# Neural-network predictions for real and hypothetical materials (not first-principles results)

With ML-r2SCAN+rVV10 with HSE06 band edges, we obtain for hexagonal ZnO(10-10) covered by trigonal Ac2O3(0001), fit 2 a valence offset (film less substrate) of 0.14 eV.
With ML-r2SCAN+rVV10 with HSE06 band edges, we obtain for Fm-3m PbSe(111) on Pm-3m PbTiO3(110) a valence offset (film less substrate) of 2.17 eV.
Calculations on hexagonal WSe2(0001) covered by rhombohedral RbHoS2(0001) with ML-r2SCAN+rVV10 with HSE06 band edges (remark: 4f levels left out) yield a valence offset (film less substrate) of 0.86 eV.
With ML-r2SCAN+rVV10 with HSE06 band edges, we obtain for tetragonal MgF2(110) covered by orthorhombic PtF4(010) a valence offset (film less substrate) of 1.50 eV.
With ML-r2SCAN+rVV10 with HSE06 band edges, we obtain for tetragonal InPS4(100) covered by cubic BaF2(111) a valence offset (film less substrate) of -1.97 eV.
Calculations on rhombohedral MgAl2Se4(0001) covered by trigonal SrMg2Sb2(0001), fit 2 with ML-r2SCAN+rVV10 with HSE06 band edges yield a valence offset (film less substrate) of 1.70 eV.
With ML-r2SCAN+rVV10 with HSE06 band edges, we obtain for monoclinic ZrSe3(001) covered by cubic InP(110), fit 2 a valence offset (film less substrate) of 0.26 eV.
Calculations on t-ZrO2(001) covered by orthorhombic LaOS(110) with ML-r2SCAN+rVV10 with HSE06 band edges yield a valence offset (film less substrate) of 4.21 eV.
Calculations on trigonal CaMg2As2(0001) covered by monoclinic Ba2TiO4(001) with ML-r2SCAN+rVV10 with HSE06 band edges yield a valence offset (film less substrate) of -3.27 eV.
With ML-r2SCAN+rVV10 with HSE06 band edges, we obtain for P-3m1 MgCl2(0001) on I-42d CuGaS2(110) a valence offset (film less substrate) of -2.97 eV.
Calculations on trigonal La2O3(0001) covered by cubic TlBr(100) with ML-r2SCAN+rVV10 with HSE06 band edges yield a valence offset (film less substrate) of 1.13 eV.
With ML-r2SCAN+rVV10 with HSE06 band edges, we obtain for tetragonal AgGaS2(103) covered by cubic ZnSe(100) a valence offset (film less substrate) of 0.26 eV.
Calculations on F-43m InAs(110) on P63/mmc MoSe2(0001) with ML-r2SCAN+rVV10 with HSE06 band edges yield a valence offset (film less substrate) of 0.23 eV.
With ML-r2SCAN+rVV10 with HSE06 band edges, we obtain for pyroxene-type BiGaO3(001) covered by cubic LiCl(100) a valence offset (film less substrate) of -0.72 eV.
Calculations on I4/mmm Li2CN2(101) on P63mc BeO(0001)A with ML-r2SCAN+rVV10 with HSE06 band edges yield a valence offset (film less substrate) of 2.28 eV.
With ML-r2SCAN+rVV10 with HSE06 band edges, we obtain for cubic ThO2(111) covered by rhombohedral CrCl3(0001) a valence offset (film less substrate) of -1.71 eV.
Calculations on cubic InP(100) covered by trigonal La2O2S(01-11) with ML-r2SCAN+rVV10 with HSE06 band edges yield a valence offset (film less substrate) of -1.65 eV.
With ML-r2SCAN+rVV10 with HSE06 band edges, we obtain for Pnma PbCl2(100) on Amm2 BaTiO3(100), fit 2 a valence offset (film less substrate) of 0.26 eV.
Calculations on trigonal CaSb2O6(10-12) covered by polar orthorhombic ZrO2(100) with ML-r2SCAN+rVV10 with HSE06 band edges yield a valence offset (film less substrate) of 0.50 eV.
Calculations on tetragonal RbN3(112) covered by orthorhombic Ca2Ga2O5(010) with ML-r2SCAN+rVV10 with HSE06 band edges yield a valence offset (film less substrate) of 0.28 eV.
With ML-r2SCAN+rVV10 with HSE06 band edges, we obtain for cubic La2O3(110) covered by tetragonal SrTiN2(001) a valence offset (film less substrate) of 2.18 eV.
Calculations on P21 HfZrO4(001) [ferroelectric hafnia (100)] on Pnma Sr2Sn(100) with ML-r2SCAN+rVV10 with HSE06 band edges yield a valence offset (film less substrate) of -4.97 eV.
Calculations on orthorhombic CaB2O4(101) covered by zircon-type HfSiO4(100) with ML-r2SCAN+rVV10 with HSE06 band edges yield a valence offset (film less substrate) of -0.21 eV.
With ML-r2SCAN+rVV10 with HSE06 band edges, we obtain for rhombohedral B(10-11) covered by cubic BN(111)A, fit 4 a valence offset (film less substrate) of -2.45 eV.